ML-DFT-r2SCAN predicts that K7Y2Np2NO16 [P-42m] has an energy of formation including the spin-orbit interaction of -2.4 eV atom⁻¹.
ML-DFT-r2SCAN predicts that MgHfCuIn [P4mm] has an imaginary part of the interband dielectric function at 2 eV of 22.